Machine-learning estimates, not calculations

the iron carbide (110)/Ir3Ge7(100) interface was studied in ML-predicted r2SCAN+rVV10, where its work of separation equals 3.17 J/m².
Within ML-predicted r2SCAN+rVV10, Pm-3m Ni3Si(100) on Pm-3m MgPd(110) is found to have a work of separation of 3.38 J/m².
the Pd3Sn(100)/molybdenum monocarbide (10-10) interface was studied in ML-predicted r2SCAN+rVV10, where its work of separation equals 4.57 J/m².
Within ML-predicted r2SCAN+rVV10, the Co2MnGa(111)/molybdenum diboride (10-11) interface is found to have a work of separation of 5.1 J/m².
Within ML-predicted r2SCAN+rVV10, the TaMoN(001)/AgCu2PS4(010) interface (remark: this method failed a lab check: work of separation) is found to have a work of separation of 1.08 J/m².
Within ML-predicted r2SCAN+rVV10, the titanium ditelluride (0001)/nickel(II) sulfide (11-20) interface is found to have a work of separation of 0.36 J/m².
the aluminum(110)/TaRuSb(110) interface was studied in ML-predicted r2SCAN+rVV10 (remark: this method failed a lab check: work of separation), where its work of separation equals 2.51 J/m².
the praseodymium hexaboride (111)/rhenium(0001) interface was studied in ML-predicted r2SCAN+rVV10, where its work of separation equals 3.36 J/m².
Within ML-predicted r2SCAN+rVV10, the tantalum(110)/tantalum carbide (100) interface is found to have a work of separation of 4.22 J/m².
Within ML-predicted r2SCAN+rVV10, the strontium oxide (100)/lanthanum fluorosulfide (001) interface is found to have a work of separation of 0.43 J/m².
Within ML-predicted r2SCAN+rVV10, the potassium fluoride (100)/tungsten trioxide (001) interface is found to have a work of separation of 0.14 J/m².
Within ML-predicted r2SCAN+rVV10, the YPd3(100)/InGaSb2(001) [zincblende (100)] interface (remark: this method failed a lab check: work of separation) is found to have a work of separation of 2.35 J/m².
Within ML-predicted r2SCAN+rVV10, the Nb3B4(001)/cubic tantalum nitride (100) interface is found to have a work of separation of 2.86 J/m².
the tetragonal yttrium disilicide (103)/Zr3O(0001) interface was studied in ML-predicted r2SCAN+rVV10, where its work of separation equals 3.21 J/m².
Within ML-predicted r2SCAN+rVV10, P42/mcm AgTaF6(001) on Fm-3m SrSe(100) is found to have a work of separation of 0.87 J/m².
the thulium(10-11)/lanthanum vanadate (010) interface was studied in ML-predicted r2SCAN+rVV10 (remark: this method failed a lab check: work of separation), where its work of separation equals 2.39 J/m².